Neural-network predictions for possibly hypothetical materials.

[ML-r2SCAN+U] monoclinic As2 O7 Sc1 (P2₁), (001) face, from the bulk band edges: ionization energy = 8.79 eV